Output of a DFT surrogate for materials that may not exist:

## In$_{0.8125}$Ga$_{0.1875}$As/AlAs$_{0.5}$Sb$_{0.5}$ interface (substrate: In$_{0.4375}$Ga$_{0.5625}$As(110))
ML-HSE06 with spin–orbit coupling results
remark: this method failed a lab check
ΔE$_c$ (AlAs$_{0.5}$Sb$_{0.5}$ relative to In$_{0.8125}$Ga$_{0.1875}$As): 0.82 eV

## BaSrMg$_2$Ca$_2$O$_6$ (Pmmn)
ML-PBEsol results
compression modulus: 104 GPa

## Rb$_5$CuO$_2$S (P4/mmm)
ML-r2SCAN+rVV10 results
ΔH$_f$: -1.19 eV/atom

## amorphous Al50Hf41Zr9 oxide
ML-r2SCAN with HSE06's shift results
remark: a learned potential made the glass; this method failed a lab check
estimated Tauc gap: 5.60 eV